# ML estimates for known or invented materials

formula	functional	remark	density [g/cm³]
amorphous As23Te26S51	ML-r2SCAN+rVV10	a learned potential made the glass	3.84